{"formula": "Fe3Sn on amorphous ZrO2", "xc": "ML-r2SCAN meta-GGA", "remark": "a learned potential made the glass; this method failed a lab check", "EWF [eV]": 4.4}
{"formula": "amorphous silica–Rh3Zr interface", "xc": "ML-r2SCAN meta-GGA", "remark": "a learned potential made the glass; this method failed a lab check", "EWF [eV]": 4.3}
{"formula": "amorphous zirconia–crystalline VWN2 interface, with 7 O/nm² at the interface", "xc": "ML-r2SCAN meta-GGA", "remark": "a learned potential made the glass; this method failed a lab check", "EWF [eV]": 5.3}
{"formula": "TcTi on amorphous HfO2", "xc": "ML-r2SCAN meta-GGA", "remark": "a learned potential made the glass; this method failed a lab check", "EWF [eV]": 3.8}
{"formula": "crystalline Pt3W on amorphous HfSiO4", "xc": "ML-r2SCAN meta-GGA", "remark": "a learned potential made the glass; this method failed a lab check", "EWF [eV]": 5.2}
{"formula": "amorphous alumina–crystalline NbTaC2 interface, with 2 O/nm² at the interface", "xc": "ML-r2SCAN meta-GGA", "remark": "a learned potential made the glass; this method failed a lab check", "EWF [eV]": 5.1}
{"formula": "amorphous silica–crystalline Hf3TiC4 interface", "xc": "ML-r2SCAN meta-GGA", "remark": "a learned potential made the glass; this method failed a lab check", "EWF [eV]": 4.5}
{"formula": "amorphous hafnium oxide–largely disordered W3Ir interface, with 4.5 O/nm² at the interface", "xc": "ML-r2SCAN meta-GGA", "remark": "a learned potential made the glass; this method failed a lab check", "EWF [eV]": 4.5}
{"formula": "amorphous hafnium silicate–crystalline WZrC2 interface", "xc": "ML-r2SCAN meta-GGA", "remark": "a learned potential made the glass; this method failed a lab check", "EWF [eV]": 4.3}
{"formula": "crystalline SbTi on amorphous SiO2", "xc": "ML-r2SCAN meta-GGA", "remark": "a learned potential made the glass; this method failed a lab check", "EWF [eV]": 4.3}
{"formula": "amorphous hafnium oxide–Be3Sn interface, with 2 O/nm² at the interface", "xc": "ML-r2SCAN meta-GGA", "remark": "a learned potential made the glass; this method failed a lab check", "EWF [eV]": 3.6}
{"formula": "Si3Ca on amorphous ZrO2", "xc": "ML-r2SCAN meta-GGA", "remark": "a learned potential made the glass; this method failed a lab check", "EWF [eV]": 3.6}
{"formula": "Al3Ga on amorphous HfSiO4", "xc": "ML-r2SCAN meta-GGA", "remark": "a learned potential made the glass; this method failed a lab check", "EWF [eV]": 4.0}
{"formula": "amorphous hafnium silicate–WRe interface", "xc": "ML-r2SCAN meta-GGA", "remark": "a learned potential made the glass; this method failed a lab check", "EWF [eV]": 4.3}
{"formula": "crystalline Hf3NbN4 on amorphous HfO2 with 2 O/nm² between them", "xc": "ML-r2SCAN meta-GGA", "remark": "a learned potential made the glass; this method failed a lab check", "EWF [eV]": 3.8}
{"formula": "amorphous silica–Sr3W interface", "xc": "ML-r2SCAN meta-GGA", "remark": "a learned potential made the glass; this method failed a lab check", "EWF [eV]": 2.9}
{"formula": "amorphous zirconia–crystalline AlTc interface", "xc": "ML-r2SCAN meta-GGA", "remark": "a learned potential made the glass; this method failed a lab check", "EWF [eV]": 4.0}
{"formula": "amorphous alumina–crystalline Hf3V interface, with 7 O/nm² at the interface", "xc": "ML-r2SCAN meta-GGA", "remark": "a learned potential made the glass; this method failed a lab check", "EWF [eV]": 3.4}
{"formula": "amorphous alumina–largely disordered Ni3Sr interface, with 7 O/nm² at the interface", "xc": "ML-r2SCAN meta-GGA", "remark": "a learned potential made the glass; this method failed a lab check", "EWF [eV]": 3.7}
{"formula": "crystalline Ru3Ta on amorphous HfO2", "xc": "ML-r2SCAN meta-GGA", "remark": "a learned potential made the glass; this method failed a lab check", "EWF [eV]": 4.2}
{"formula": "crystalline TaW on amorphous ZrO2", "xc": "ML-r2SCAN meta-GGA", "remark": "a learned potential made the glass; this method failed a lab check", "EWF [eV]": 3.8}
{"formula": "amorphous silica–crystalline TiVC2 interface", "xc": "ML-r2SCAN meta-GGA", "remark": "a learned potential made the glass; this method failed a lab check", "EWF [eV]": 4.2}
{"formula": "amorphous zirconia–largely disordered HfRu interface, with 4.5 O/nm² at the interface", "xc": "ML-r2SCAN meta-GGA", "remark": "a learned potential made the glass; this method failed a lab check", "EWF [eV]": 3.8}
{"formula": "amorphous zirconia–largely disordered CoTi interface", "xc": "ML-r2SCAN meta-GGA", "remark": "a learned potential made the glass; this method failed a lab check", "EWF [eV]": 3.7}
{"formula": "crystalline Zr3WC4 on amorphous HfSiO4", "xc": "ML-r2SCAN meta-GGA", "remark": "a learned potential made the glass; this method failed a lab check", "EWF [eV]": 4.3}
{"formula": "amorphous alumina–crystalline technetium mononitride interface, with 2 O/nm² at the interface", "xc": "ML-r2SCAN meta-GGA", "remark": "a learned potential made the glass; this method failed a lab check", "EWF [eV]": 4.8}
{"formula": "amorphous zirconia–Tc3La interface", "xc": "ML-r2SCAN meta-GGA", "remark": "a learned potential made the glass; this method failed a lab check", "EWF [eV]": 3.6}
{"formula": "amorphous hafnium oxide–crystalline PtTa interface", "xc": "ML-r2SCAN meta-GGA", "remark": "a learned potential made the glass; this method failed a lab check", "EWF [eV]": 4.2}
{"formula": "amorphous zirconia–Pt3La interface", "xc": "ML-r2SCAN meta-GGA", "remark": "a learned potential made the glass; this method failed a lab check", "EWF [eV]": 4.2}
{"formula": "amorphous alumina–crystalline Ag3Re interface", "xc": "ML-r2SCAN meta-GGA", "remark": "a learned potential made the glass; this method failed a lab check", "EWF [eV]": 4.3}
{"formula": "crystalline Lu on amorphous HfO2", "xc": "ML-r2SCAN meta-GGA", "remark": "a learned potential made the glass; this method failed a lab check", "EWF [eV]": 3.4}
{"formula": "Sr3Sb on amorphous ZrO2", "xc": "ML-r2SCAN meta-GGA", "remark": "a learned potential made the glass; this method failed a lab check", "EWF [eV]": 3.5}